Compound, Symmetry, Theory, Result
LaTi2Mn2Al3Cr4O20, P-1, ML-r2SCAN+U, hole effective mass 8.2 mₑ
CrNi3Pd, P-1, ML-r²SCAN, bulk modulus B 181 GPa